* a-SiO2–CrCu interface: ML-DFT (r2SCAN) (remark: a learned potential made the glass) work of separation W_sep without relaxation 0.56 J m⁻²
* amorphous Se-Ge-Sb (29 at.% Ge and 9 at.% Sb, balance Se): ML-r2SCAN+rVV10 (remark: a learned potential made the glass) formation energy relative to the pure elements -0.19 eV/atom
* Tl(0001) coating on B-type pentoxide-type Nb2O5(100): ML-r2SCAN+rVV10 (remark: this method failed a lab check) work of separation W_sep 0.53 J m⁻²
* Li4Ca2MgHf2N6 (C2/m), (11-1) facet, from the bulk band edges: ML-hybrid DFT (HSE06) ionization potential 3.68 eV
* Ca2NiN2 (I4/mmm), (110) surface, from the bulk band edges: ML-DFT (r2SCAN) ionization potential 3.97 eV
* BaSr2O3 (P-3m1), V_Ba, growth conditions giving the lowest defect formation energy: ML-r2SCAN with HSE06 band edges (remark: further charges may be stable) formation energy (EF = Eg/2) 0.31 eV
* La3MgO (Pm-3m), (100) facet: ML-DFT (r2SCAN) workfunction 2.64 eV
* VN(100)/AlP(100) stack, fit 2: ML-r2SCAN+rVV10 with HSE06 band edges (remark: this method failed a lab check) electron barrier height 1.02 eV
* K2LiAsO4 (Cmc21): ML-DFT (r2SCAN) mh 9.0 m₀
* TbPdGe2 (C2/m): ML-DFT (r2SCAN) plasma frequency 3.75 eV
* amorphous hafnium aluminum zirconium oxide (Al/(Hf+Al+Zr) = 0.2, Zr/(Hf+Al+Zr) = 0.12): ML-r2SCAN with HSE06's shift (remark: a learned potential made the glass; this method failed a lab check) predicted Eg (Tauc) 5.44 eV
* TlInSe2 (I4/mcm): ML-r2SCAN+rVV10 Tr(κL)/3 of the isotopically pure material at 300 K (BTE, r2SCAN functional) 0.76 W/m-K
* Al3GaFe2Br12Cl4 (C2/m): ML-r2SCAN+U+rVV10 formation energy per atom -1.19 eV/atom
* Na4Bi3AtPbO7 (I41/a): ML-r2SCAN and HSE06 low-frequency dielectric constant 17.2
* YAs/6H-SiC(000-1) interface: ML-DFT (r2SCAN) interfacial energy σ 2.32 J m⁻²
* TiAl2Ge (I41/amd): ML-DFT (r2SCAN) plasma frequency 3.65 eV
* amorphous hafnium titanium aluminum silicon oxide (Ti/(Hf+Ti+Al+Si) = 0.28, Al/(Hf+Ti+Al+Si) = 0.14, Si/(Hf+Ti+Al+Si) = 0.11): ML-r2SCAN+rVV10 (remark: a learned potential made the glass) mass density (ρ) 6.43 g/cm^3
* BaIrF6 (P-31c): ML-DFT (r2SCAN) electron effective mass m* 28 m₀
* Pa(101)/TlSe(100) stack: ML-r2SCAN+rVV10 with HSE06 band edges (remark: this method failed a lab check) electron barrier height 0.10 eV
* YGaMoO6 (P21): ML-hybrid DFT (HSE06) predicted bandgap energy 3.65 eV
* ReO3/BeTe(001) interface: ML-r2SCAN with HSE06 band edges (remark: this method failed a lab check) electron barrier height 2.45 eV
* Cs2TlSc3F12 (R-3m): ML-DFT (r2SCAN) incompressibility 43.8 GPa
* SrPt8Sn2 (C2/m): ML-DFT (r2SCAN) incompressibility 162 GPa
* Pb2ZrGeO6 (P4mm): ML-r2SCANh (remark: without LO-TO splitting) highest optical phonon frequency at Γ 801 1/cm
* amorphous Ta28Te42Se30: ML-r2SCAN+rVV10 (remark: a learned potential made the glass) E-modulus 30.9 GPa
* K2ThTeO6 (Fm-3m): ML-hybrid DFT (HSE06) formation energy per atom -2.19 eV/atom
* CsThSbSeS2 (P4mm), (100) facet: ML-r2SCAN+rVV10 workfunction 3.54 eV
* Fe2CrTe2 (2L): ML-r2SCAN+rVV10 (remark: this method failed a lab check) ideal work of separation 0.360 J m⁻²
* amorphous Te57Y22Ti21 oxide: ML-r2SCAN with HSE06's shift (remark: a learned potential made the glass; this method failed a lab check) predicted Eg (Tauc) 3.71 eV
* LaGa0.75In0.25O3/Ba0.5Sr0.5ZrO3 on AgTaO3(001): an ML model of a dielectric-dependent hybrid + SOC (remark: this method failed a lab check) valence band offset ΔEv (positive if lower in the second layer) 0.39 eV
* CaS(100)/cubic SrZrO3(100) heterointerface, fit 4: ML-r2SCAN+rVV10 with HSE06 band edges valence band offset ΔEv (positive if lower in the substrate) 1.46 eV
* SnPO3F (P21/c), Al_Sn: ML-hybrid DFT (HSE06) (remark: further charges may be stable) transition level ε(+/0) measured from the VBM 2.79 eV